Output of a DFT surrogate for possibly hypothetical materials (not simulated directly)

formula, method, interfacial energy [J m⁻²]
Nb5Sb4 contact to ZnSe(001), ML-r²SCAN, 0.81
TaS2 on SiGe(110), ML-r²SCAN, 0.57
VB2 contact to ZnO(10-10), ML-r²SCAN, 1.56
ZrNi on SiGe(001), ML-r²SCAN, -0.24
PtSn2 contact to Si(110), ML-r²SCAN, 0.62
FePt contact to CdS(10-10), ML-r²SCAN, 1.64
Mg contact to ZnO(0001), ML-r²SCAN, -6.92
VP contact to ZnTe(001), ML-r²SCAN, 1.49
TiZn3 contact to AlSb(001), ML-r²SCAN, 0.76
Pt3In on O-terminated diamond(001), ML-r²SCAN, -0.31
PdGa5 on CdTe(001), ML-r²SCAN, 0.37
Zr6FeAl2 contact to GaN(0001), ML-r²SCAN, -0.56